Surrogate-model predictions

a tetragonal MnF2(100)/cubic KMgF3(100) stack was studied in ML-predicted r²SCAN+rVV10, where its ideal work of separation equals 0.5 J/m².
a hexagonal Pt2B(0001)/cubic Rb2Te(111) stack was studied in ML-predicted r²SCAN+rVV10 (remark: this method failed a lab check: work of separation), where its ideal work of separation equals 1 J/m².
a cubic PmPo(100)/rock-salt LiF(100) stack was studied in ML-predicted r²SCAN+rVV10 (remark: this method failed a lab check: work of separation), where its ideal work of separation equals 0.3 J/m².
a rhombohedral ZnGeO3(0001)/α-SeO2(100) stack was studied in ML-predicted r²SCAN+rVV10, where its ideal work of separation equals 0.4 J/m².
a fluorite-type NiSi2(111)/β-BeO2H2(001) stack was studied in ML-predicted r²SCAN+rVV10 (remark: this method failed a lab check: work of separation), where its ideal work of separation equals 0.5 J/m².
Im-3m Cs(110) on Pnma BaCu2Se2(001) was studied in ML-predicted r²SCAN+rVV10 (remark: this method failed a lab check: work of separation), where its ideal work of separation equals 1.1 J/m².
Within ML-predicted r²SCAN+rVV10, a trigonal Zr5Te6(11-20)/rock-salt LiI(110) stack (remark: this method failed a lab check: work of separation) is found to have an ideal work of separation of 0.4 J/m².
Within ML-predicted r²SCAN+rVV10, a delafossite PtCoO2(0001)/cubic TiRu(110) stack is found to have an ideal work of separation of 7 J/m².
an A15 Nb3Au(110)/fcc Th(111) stack was studied in ML-predicted r²SCAN+rVV10, where its ideal work of separation equals 3.3 J/m².
Within ML-predicted r²SCAN+rVV10, a fluorite-type PrH2(110)/tetragonal HfH2(112) stack is found to have an ideal work of separation of 1.6 J/m².
a hexagonal Cd(0001)/cubic BP(110) stack was studied in ML-predicted r²SCAN+rVV10 (remark: this method failed a lab check: work of separation), where its ideal work of separation equals 1 J/m².
Within ML-predicted r²SCAN+rVV10, a CsCl-type NdCd(110)/hexagonal Tm(10-10) stack is found to have an ideal work of separation of 2.1 J/m².
a fcc Al(110)/orthorhombic Pt2Ge3(100) stack was studied in ML-predicted r²SCAN+rVV10, where its ideal work of separation equals 2.8 J/m².
Within ML-predicted r²SCAN+rVV10, P42/n Nb3Si(110) on Pbcn W2C(010) is found to have an ideal work of separation of 5.8 J/m².
K(110) on Al-ended Ti2AlN(0001) (211 MAX structure) was studied in ML-predicted r²SCAN+rVV10 (remark: this method has passed no lab check, and failed one on pairs that react), where its ideal work of separation equals 0.8 J/m².
Within ML-predicted r²SCAN+rVV10, a CsCl-type PrCd(100)/rhombohedral PtTe(0001) stack is found to have an ideal work of separation of 1.9 J/m².
Within ML-predicted r²SCAN+rVV10, an orthorhombic PdSi(011)/bcc Ra(110) stack is found to have an ideal work of separation of 1.9 J/m².
Within ML-predicted r²SCAN+rVV10, a fcc Co(100)/hexagonal CdSe(10-10) stack (remark: this method failed a lab check: work of separation) is found to have an ideal work of separation of 1.5 J/m².
an antiperovskite Ti3InN(111)/fcc Th(111) stack was studied in ML-predicted r²SCAN+rVV10, where its ideal work of separation equals 2.8 J/m².
Within ML-predicted r²SCAN+rVV10, P63/mmc AgAlO2(10-10) on P63/mmc WS2(0001) is found to have an ideal work of separation of 0.4 J/m².
a bcc Nb(111)/cubic K2Pt(111) stack was studied in ML-predicted r²SCAN+rVV10 (remark: this method failed a lab check: work of separation), where its ideal work of separation equals 2.1 J/m².
Within ML-predicted r²SCAN+rVV10, a bcc Li(110)/rhombohedral KNdTe2(10-14) stack (remark: this method failed a lab check: work of separation) is found to have an ideal work of separation of 0.7 J/m².
a fcc Pd(111)/cubic YZn(110) stack was studied in ML-predicted r²SCAN+rVV10, where its ideal work of separation equals 4.3 J/m².
Within ML-predicted r²SCAN+rVV10, an orthorhombic RuB2(001)/orthorhombic BaCO3(100) stack (remark: this method failed a lab check: work of separation) is found to have an ideal work of separation of 1 J/m².